Estimated by a model fitted to DFT

| Compound | Space group | System | Functional | Remark | Result |
|---|---|---|---|---|---|
| θ-aluminum oxide | - | Li-on-Al substitution next to a S-on-O substitution (Li_Al–S_O) | ML-HSE06 hybrid DFT | shallow levels aren't counted | transition level above valence band (+3/+2) 1.24 eV |
| hafnia | Pca2_1 | Lu-on-Hf substitution next to a Te-on-O substitution (Lu_Hf–Te_O) | ML-estimated HSE06 hybrid DFT | shallow levels aren't counted | transition level above valence band (-1/-3) 5.73 eV |
| wurtzite GaN | P63mc | Sn on Ga's site next to interstitial Na | ML-estimated HSE06 hybrid DFT | shallow levels aren't counted | transition level above valence band (+2/0) 3.08 eV |
| 4H-silicon carbide | - | Cl-on-Si substitution next to a Zn-on-Si substitution (Cl_Si–Zn_Si) | ML-estimated HSE06 hybrid DFT | - | binding energy (positive if they attract) (Cl_Si(0) + Zn_Si(-2) → Cl_Si–Zn_Si(-2)) 0.65 eV |
| monoclinic zirconium dioxide | - | Cl-on-O substitution next to an In-on-Zr substitution (Cl_O–In_Zr) | surrogate HSE06 hybrid DFT | shallow levels aren't counted | transition level above valence band (0/-1) 4.94 eV |